Estimates, from a fitted model

Columns: ML-estimated band gap E_g [electron volts]; ML-estimated formation enthalpy [eV atom⁻¹]; ML-estimated thermal conductivity [W/(cm K)]
ScH₁₁Br₁.₉₄Cl₀.₀₆O₆ = 5.21 -1.3 0.0147
Sr₃Ho₂(AsS₄)₄ = 2.32 -1.1 0.0099
In1.3Cu0.2Se2.8 = 1.15 -0.50 0.0202
Zr₂PtS₆ [C2/m] = 1.36 -1.3 0.132
RbNi₂FeBr₂O₃ = 2.42 -1.4 0.0316
Ag0.01Ge0.99O2 = 4.54 -1.9 0.303
InO₆SbSr₁.₉₄Ba₀.₀₆ = 4.01 -2.5 0.0300
Ce₀.₈₈Sm₀.₁₂O₁.₉ [Fm3̄m] = 3.17 -3.8 0.074
ScF₂.₇H₀.₃ = 8.45 -3.9 0.059
Bi₂SeCl₂O₁₁ = 4.30 -0.57 0.0101
TiBi4O8 = 2.91 -1.7 0.0097
Er₃CuGeS₇ = 2.45 -1.6 0.0107
Lu₂Mo₃H₂Se₂O₁₇ = 3.63 -2.0 0.0185
BiBr₀.₃₃Cl₀.₆₇O = 2.99 -1.3 0.0093
Zn₀.₆Mg₀.₄SnSb₂ = 0.45 -0.15 0.0212
Ga₀.₃₃Sb₁.₆₇O₀.₃ = 0.61 -0.35 0.0158
Cs₂AgBi₀.₀₂Sb₀.₉₈Br₆ = 2.15 -1.2 0.00384
Na₄WP₆O₁₈ = 2.83 -2.4 0.0248
K₂Gd₄Cu₄S₉ = 1.94 -1.6 0.0121
Cs₀.₉₂Na₀.₀₈Tl₀.₈₄Cl₃ = 2.56 -1.5 0.00455
InPS₃ = 2.38 -0.49 0.0151
Sn₀.₄Pb₀.₆Se = 0.10 -0.47 0.0128
EuDyCuS₃ = 1.87 -1.9 0.0138
Fe₀.₁₇ZrSe₁.₉₂S₀.₀₈ = 0.40 -1.4 0.0175